Machine-learning estimates, not calculations

{"formula": "Ba2PdF6(100) (Cmce) with a CoSn(0001) (P6/mmm) overlayer", "xc": "estimated r²SCAN+rVV10", "remark": "this method failed a lab check: work of separation", "interfacial work of separation [J/m^2]": 0.81}
{"formula": "CuSbS2(001) (Pnma) with a TbMg(100) (Pm-3m) overlayer", "xc": "estimated r²SCAN+rVV10", "remark": "this method failed a lab check: work of separation", "interfacial work of separation [J/m^2]": 3.73}
{"formula": "HoTe(100) (Fm-3m) with a ZrC(100) (Fm-3m) overlayer", "xc": "estimated r²SCAN+rVV10", "interfacial work of separation [J/m^2]": 1.23}
{"formula": "Sc(0001) on NbC(110) (rock salt structure)", "xc": "estimated r²SCAN+rVV10", "remark": "this method has passed no lab check, and failed one on pairs that react", "interfacial work of separation [J/m^2]": 4.69}
{"formula": "NaScO2(0001) (R-3m) with a CoGe2(110) (Cmce) overlayer", "xc": "estimated r²SCAN+rVV10", "remark": "this method failed a lab check: work of separation", "interfacial work of separation [J/m^2]": 0.75}
{"formula": "Im-3m Na(111) on P63/mmc ZrNi3(10-10)", "xc": "estimated r²SCAN+rVV10", "interfacial work of separation [J/m^2]": 1.53}
{"formula": "AlInAs2(112) (P-4m2) [zincblende (110)] with a BAs(110) (F-43m) overlayer", "xc": "estimated r²SCAN+rVV10", "interfacial work of separation [J/m^2]": 1.3}
{"formula": "P4/mmm CoPt(001) on F-43m ZnSe(111)A", "xc": "estimated r²SCAN+rVV10", "remark": "this method failed a lab check: work of separation", "interfacial work of separation [J/m^2]": 1.95}